Machine-learning estimates, not calculations

AlN (P63mc), interstitial Cr atom in the +2 charge state, wurtzite
functional: ML-estimated HSE06
hopping barrier for long-range diffusion: 2.39 eV

ferroelectric orthorhombic HfO2, nearest-neighbor pair of Y in place of one Hf atom and P at an O site
functional: ML-HSE06
remark: shallow levels aren't counted
transition level above valence band (+6/+4): 1.54 eV

α-Al2O3, complex of the Cl_O substitutional defect and the S_O substitutional defect at nearest-neighbour separation
functional: ML-predicted HSE06
binding energy at E_F = the conduction band's bottom: 0.64 eV

MoS2 (P63/mmc), Ga_int, q = +3, bulk 2H
functional: surrogate HSE06
rate-limiting migration barrier: 1.14 eV

β-Ga2O3, Na on the Ga sublattice with Ga at an interstitial site as its nearest neighbour
functional: ML-estimated HSE06
remark: shallow levels aren't counted
distance of the +3/+2 level below the conduction band: 4.02 eV

MgO, mobile interstitial Mn in charge state 0, rock-salt
functional: surrogate HSE06
long-range migration barrier: 0.26 eV

Y2O3 (Ia-3), Hf on Y moving with a neighbouring V_Y with charge -2, bixbyite
functional: ML-predicted r2SCAN
diffusion barrier: 3.19 eV

monoclinic ZrO2, interstitial F next to interstitial O
functional: estimated HSE06
energy lowering upon pairing, F_i(0) + O_i(+1) → F_i–O_i(+1): 1.04 eV

bixbyite In2O3, nearest-neighbor pair of substitutional Na on the In sublattice and a Hf_In substitution
functional: ML-estimated HSE06
pair binding energy (Hf_In(+1) + Na_In(-1) → Hf_In–Na_In(0)): 0.69 eV

4H-SiC, Ti replacing a Si atom paired with a Cl_i interstitial
functional: ML-estimated HSE06
complex binding energy with E_F at mid-gap: 0.92 eV

zinc-blende GaSb, As at a site normally held by Ga adjacent to substitutional Br on the Sb site
functional: surrogate HSE06
remark: shallow levels aren't counted
position of the +1/0 level above the VBM: 0.46 eV

α-Ge, interstitial H beside Ru substituting for Ge
functional: ML-HSE06
remark: shallow levels aren't counted
transition level above valence band (+1/0): 0.49 eV

2H-WS2 (P63/mmc), Fe on W's site next to Na on W's site
functional: ML-estimated HSE06
remark: shallow levels aren't counted
thermodynamic -2/-3 level above the valence band: 1.18 eV

orthorhombic Si2N2O, F on O's site next to Ge on Si's site
functional: ML-estimated HSE06
binding energy, neutral complex from neutral partners: 1.25 eV

alpha-quartz GeO2, complex of a beryllium atom occupying a germanium site and a sodium interstitial
functional: estimated HSE06
binding energy of the 0 complex: 1.56 eV

SnO, 0 state of interstitial S atoms, tetragonal
functional: ML-estimated r2SCAN
energy barrier for diffusion (excluding formation): 0.71 eV

α-quartz SiO2 (P3221), Cu at an interstitial site adjacent to Nb at a site normally held by Si
functional: surrogate HSE06
remark: shallow levels aren't counted
E(+3/+2) − E_VBM: 0.78 eV

SiGe, ordered as zinc blende (the real alloy is random), substitutional Zr on the Ge site and a single H interstitial on neighbouring sites
functional: ML-HSE06
binding energy of the neutral pair: 0.39 eV

zinc-blende GaAs, H at an interstitial site adjacent to the Zr-on-Ga substitution
functional: ML-predicted HSE06
binding energy (Fermi level at the conduction band's bottom): 0.86 eV

rutile TiO2, Na on Ti's site next to interstitial H
functional: ML-estimated HSE06
remark: shallow levels aren't counted
(+1/0) level measured from the valence band maximum: 0.34 eV

HfZrO4 (Pc), La_Hf-Re_Zr complex, an ordered alloy
functional: estimated HSE06
binding energy evaluated at the conduction band's bottom: -0.2 eV

zinc-blende AlAs, Ti_Al-V_As pair
functional: ML-predicted HSE06
remark: shallow levels aren't counted
transition level above valence band (-1/-2): 2.02 eV

diamond cubic Si, As in place of one Si atom next to Pd in place of one Si atom
functional: ML-predicted HSE06
remark: shallow levels aren't counted
transition level above valence band (+1/0): 0.55 eV

wurtzite GaN, one H atom in an interstitial position as a nearest neighbour of Mo on the Ga sublattice
functional: ML-HSE06
remark: shallow levels aren't counted
transition level above valence band (+4/+3): 0.37 eV